Estimates, from a fitted model

Table. ML-estimated elastic constant c33 [GPa].
HoSi2Ni2C 260
CaMgBrF3 87
CdTe₀.₉₄O₀.₀₆ 59
CoY₃O₆ 260
WLiNaO₄ 99
SrH₂Se₂ 28.0
Fe₂HoB₂C 289
La₁.₉Sr₀.₁AgO₄ 218
Er₂TeO₂ 145
iron dihydride 177
NdAsSe₄ 69
Sc₃PO₆ 248
Co2MoWO6 256
PtZn₂ 210
Si₃Ni₅ 330
YCuAl4Ge2 149
LuCo2B2C 327
Zn2Sn3O7 216
Co₂In₂MnSO₆ 183
Cd₃ClF₇ 92
La₁.₈₂Sr₀.₁₈CuO₄ 253
Pr₁₁Si₁₀ 141
Mg0.99Ni0.01O2H2 50
KLiSeO4 56
Si₂GeB₂O₈ 151
Al₂Fe₂LuC 254
Cs₃N 24.1
In₅MgCe 94
Co₂P₃Si₄ 283
Ca2ZrCl2F6 74
CaTa₁.₉As₂.₁O₁₁ (P6₃22, #182) 172
Mo₅GeB₂ 397